Estimated by a model fitted to DFT

estimated r2SCAN+rVV10 gives the aluminium diboride-type MgB2(10−11)/Ir(111) interface (remark: this method has passed no lab check, and failed one on pairs that react) an ideal work of separation of 3.9 J/m².
estimated r2SCAN+rVV10 predicts that a film of bcc Na(110) on monoclinic Ga2O3(100) (remark: this method failed a lab check: work of separation) has an ideal work of separation of 0.8 J/m².
estimated r2SCAN+rVV10 predicts that a film of orthorhombic MoP2(111) on monoclinic Nb2Se3(10-1) has an ideal work of separation of 0.7 J/m².
estimated r2SCAN+rVV10 gives a film of orthorhombic HfSi2(021) on rhombohedral Bi4Se3(0001) an ideal work of separation of 0.7 J/m².
estimated r2SCAN+rVV10 gives a film of orthorhombic Te2SO7(010) on tetragonal ThOTe(001) an ideal work of separation of 0.2 J/m².
estimated r2SCAN+rVV10 gives a film of cubic Cu3Au(111) on orthorhombic SrCO3(001) (remark: this method failed a lab check: work of separation) an ideal work of separation of 0.4 J/m².
estimated r2SCAN+rVV10 gives a film of monoclinic Pt3Si(11-1) on half-Heusler YPtSb(100) (remark: this method failed a lab check: work of separation) an ideal work of separation of 2.6 J/m².
estimated r2SCAN+rVV10 gives a film of rhombohedral GaF3(0001) on hexagonal Na3P(0001) an ideal work of separation of 2.5 J/m².
estimated r2SCAN+rVV10 predicts that a film of L12 ThRh3(111) on α-Ti2Se(010) has an ideal work of separation of 3.4 J/m².
estimated r2SCAN+rVV10 predicts that a film of orthorhombic AuSn4(010) on tetragonal CuInS2(110) (remark: this method failed a lab check: work of separation) has an ideal work of separation of 0.6 J/m².
estimated r2SCAN+rVV10 predicts that a film of NaTl-type LiGa(110) on cubic Fe(100) has an ideal work of separation of 2.9 J/m².
estimated r2SCAN+rVV10 predicts that a film of tetragonal Fe2B(101) on hcp Lu(10-10) has an ideal work of separation of 3.8 J/m².
estimated r2SCAN+rVV10 predicts that a film of trigonal Ge2Sb2Te5(0001) on trigonal SrMg2N2(0001) has an ideal work of separation of 0.5 J/m².
estimated r2SCAN+rVV10 predicts that a film of L12 NbIr3(110) on β′-NbRu(101) has an ideal work of separation of 5.6 J/m².
estimated r2SCAN+rVV10 predicts that a film of orthorhombic PtGe(001) on bcc Na(110) has an ideal work of separation of 1.5 J/m².
estimated r2SCAN+rVV10 predicts that a film of cubic Ag2O(110) on orthorhombic Ag2BaSnS4(001) has an ideal work of separation of 1 J/m².